| compound | space group | functional | remark | result |
|---|---|---|---|---|
| Ho4Sb2Te | I-42d | ML-r2SCAN+rVV10 | - | Drude plasma frequency 2.17 eV |
| Nb4VO12 | P1 | ML-r2SCAN+U | - | modulus of elasticity in shear 63 GPa |
| Sr4PoPu3O12 | #229 | ML-hybrid DFT (HSE06) | - | predicted electronic band gap 2.32 eV |
| Rh(001) deposited on V2O5(001) | - | ML-r2SCAN+rVV10 | this method failed a lab check | separation work 1.18 J/m2 |
| Mg2InAsN4 | Pmn21 | ML-DFT (r2SCAN) | - | isotopically pure average lattice thermal conductivity at 300 K (r2SCAN, BTE) 41 W m⁻¹ K⁻¹ |
| CrAl intermetallic | #221 | ML-DFT (r2SCAN) | - | resistivity ρ at 300 K 20.5 μΩ-cm |
| Al0.75Ga0.25As0.25Sb0.75/In0.5625Al0.25Ga0.1875As0.8125P0.1875 interface grown on GaAs(001) | - | ML-HSE06 + spin-orbit coupling | this method failed a lab check | conduction band discontinuity ΔEc (positive if higher in the second layer) -0.18 eV |
| Ba2FePt3As4 (barium iron platinum arsenide) | #115 | ML-DFT (r2SCAN) | - | Drude plasma frequency 2.50 eV |